Sb in Co at 900 K was studied in ML-DFT (r2SCAN), where its grain boundary segregation free energy equals -0.66 eV.